compound & theory & remark & result \\
\hline
a-Ga–Ge–Si–Te–Se (4 at.% Ga, 36 at.% Ge, 3 at.% Si, 49 at.% Te and 8 at.% Se) & ML-HSE & a learned potential made the glass & predicted band gap excluding tail states 1.35 eV \\
a-SiSrOx (Si:Sr = 83:17) & ML-r²SCAN & a learned potential made the glass & predicted band gap including tail states 4.37 eV \\